Surrogate-model predictions

According to ML-HSE06, a complex of In on the C site and a N_i interstitial in 4H-SiC has a stabilization energy of the pair in In_C(+1) + N_i(+1) → In_C–N_i(+2) of 0.93 eV.